Formula, Symmetry, Method, Remark, Result
Zn0.1875Mg0.8125S0.5625Se0.4375/In0.4375Ga0.5625As0.3125P0.6875 on ZnSe(001), -, ML-HSE06+SOC, this method failed a lab check, conduction-band edge of In0.4375Ga0.5625As0.3125P0.6875 above that of Zn0.1875Mg0.8125S0.5625Se0.4375 -0.39 eV
Ga2 Ge1 S4, "I-4, No. 82", ML-HSE06+D3, -, formation energy -0.57 eV/atom
K7GaSbP, C2/m, ML-r2SCAN meta-GGA, -, formation energy -0.37 eV/atom
Ni3Sn4/AlGaSb2(001), -, ML-r2SCAN meta-GGA, -, areal energy density of the interface 0.71 J/m²